Learned estimates of DFT results for real and hypothetical materials (not first-principles results).

[ML-r2SCAN] amorphous Si44Al36Y16B4 oxynitride with 20% N (remark: a learned potential made the glass): zero-frequency dielectric constant = 9
[ML-r2SCAN] Hf2MgAlGaN (P63mc): incompressibility = 124 GPa
[ML-r2SCAN] non-crystalline Al79Ta21 (remark: a learned potential made the glass): density = 6.3 g/cm³
[ML-r2SCAN+rVV10] amorphous Al73Fe27 oxynitride with 29% N (remark: a learned potential made the glass): density = 3.6 g/cm³
[ML-r2SCAN+rVV10] hexagonal BaAg5(11-21) deposited on wurtzite-derived Zn2PN3(100) (remark: this method failed a lab check): work of separation = 1.3 J/m2
[ML-HSE06] MgBeSn2As4 (I-4), Ge atom occupying a Mg lattice site (remark: further charges may be stable): (+/0) level relative to the valence band maximum = 1.1 eV
[ML-r2SCAN+rVV10] Re(0001) on NiGe(011) (remark: this method failed a lab check): work of separation = 3.3 J/m2
[ML-r2SCAN+rVV10] KAgBeBr4 (P21/m): estimated band-gap energy = 3.6 eV
[ML-HSE06] Ba4AgAuO6 (Cmcm), F atom occupying an O lattice site (remark: further charges may be stable): (+/0) level relative to the valence band maximum = 1.7 eV
[ML-r2SCAN] BaGaAlF7 (P2/c): directionally averaged lattice thermal conductivity κl at 300 K for a monoisotopic composition (Peierls–Boltzmann equation, r2SCAN) = 1.2 W/m·K
[ML-r2SCAN with HSE06 band edges] KGaCr2O8 (C2/m), Cr on Ga's site (remark: further charges may be stable): (+/0) level relative to the valence band maximum = 1.3 eV
[ML-r2SCAN+rVV10] As13Sb54Te33 glass (remark: a learned potential made the glass): Young's modulus E = 26 GPa